Compound & Symmetry & Case & Functional & Median group speed of heat-conducting phonon modes [km s⁻¹] \\
\hline
triclinic MgCrVAs$_2$O$_8$F$_2$ & P$\bar{1}$, triclinic & temp. 300 K & ML-r2SCAN+U & 3.39 \\
triclinic RbAsWO$_6$ & P$\bar{1}$, triclinic & temp. 300 K & ML-r2SCAN & 2.08 \\
orthorhombic BeHgSe$_2$ & Pmn2$_1$, orthorhombic & temp. 300 K & ML-r2SCAN+rVV10 & 1.63 \\
scheelite-type silver(I) periodate & - & temp. 300 K & ML-r2SCAN & 1.55 \\
monoclinic GaAgGe$_2$O$_6$ & C2/c, monoclinic & temp. 300 K & ML-r2SCAN & 1.82 \\
monoclinic YO$_2$H$_2$Cl & P2$_1$/m, monoclinic & temp. 300 K & ML-r2SCAN+rVV10 & 2.91 \\
tetragonal Cd$_3$Zn$_3$Ge$_2$Se$_2$O$_6$ & P$\bar{4}$m2, tetragonal & temp. 300 K & ML-r2SCAN & 1.84 \\
triclinic AuHf$_7$O$_{16}$ & P1, triclinic & temp. 300 K & ML-r2SCAN & 2.79 \\
triclinic Co$_4$TiCa$_2$BaO$_{11}$ & P$\bar{1}$, triclinic & temp. 300 K & ML-r2SCAN & 3.16 \\
monoclinic ZrLi$_2$Te$_3$ & C2/m, monoclinic & temp. 300 K & ML-r2SCAN & 1.85 \\
tetragonal Ca$_3$BN$_3$ & P4/mmm, tetragonal & temp. 300 K & ML-r2SCAN & 3.74 \\
orthorhombic PdCaO$_3$ & Cmcm, orthorhombic & temp. 300 K & ML-r2SCAN & 3.69 \\
monoclinic Zr$_2$CaO$_5$ & C2, monoclinic & temp. 300 K & ML-r2SCAN & 3.20 \\
trigonal NiSiTeO$_6$ & P$\bar{3}$1c, trigonal & temp. 300 K & ML-r2SCAN+U & 3.92 \\
cubic LiEu$_2$CN$_2$I$_3$ & Fd$\bar{3}$m, cubic & temp. 300 K & ML-r2SCAN & 1.52 \\
tetragonal AlLi$_2$BS$_4$ & I$\bar{4}$, tetragonal & temp. 300 K & ML-r2SCAN & 3.69 \\
orthorhombic PbCr$_2$O$_5$ & Cmcm, orthorhombic & temp. 300 K & ML-r2SCAN+U & 2.61 \\
triclinic Cd$_8$Zn$_7$Mg$_3$Te$_{17}$Se & P$\bar{1}$, triclinic & temp. 300 K & ML-r2SCAN+rVV10 & 1.69 \\
orthorhombic Nb$_3$Ca$_4$Sr$_2$Sb$_3$O$_{18}$ & Cmm2, orthorhombic & temp. 300 K & ML-r2SCAN+U & 2.75 \\
Be3Al2Zn3Ag2Se10 & P-42m & at 300 K & ML-r2SCAN+rVV10 & 1.90 \\
orthorhombic AsSbSe$_4$ & Pna2$_1$, orthorhombic & temp. 300 K & ML-r2SCAN & 1.30 \\
maleevite (BaSi$_2$B$_2$O$_8$) & - & temp. 300 K & ML-r2SCAN & 3.08 \\
Tb$_{6}$PtI$_{10}$ & #2 & 300 K & ML-r2SCAN+rVV10 & 1.30 \\
tetragonal SiAg$_2$GeSe$_2$O$_{12}$ & I$\bar{4}$2d, tetragonal & temp. 300 K & ML-r2SCAN & 2.64 \\
rhombohedral SbMnAlO$_6$ & R$\bar{3}$m, rhombohedral & temp. 300 K & ML-r2SCAN & 4.52 \\
MgMoN3 & C2/m & at 300 K & ML-r2SCAN & 3.70 \\
monoclinic BaMnV$_2$O$_8$ & C2/m, monoclinic & temp. 300 K & ML-r2SCAN+U & 2.41 \\
KPrS2 & R-3m & at 300 K & ML-r2SCAN+rVV10 & 2.30 \\
RbKSiO3 & C2/m & at 300 K & ML-r2SCAN & 2.35 \\
tetragonal VLaS$_4$ & I4$_1$/acd, tetragonal & temp. 300 K & ML-r2SCAN & 2.28 \\
orthorhombic HgYTlTe$_3$ & Cmcm, orthorhombic & temp. 300 K & ML-r2SCAN & 1.170 \\
orthorhombic MgCa$_2$As$_2$ & Cmc2$_1$, orthorhombic & temp. 300 K & ML-r2SCAN+rVV10 & 2.65 \\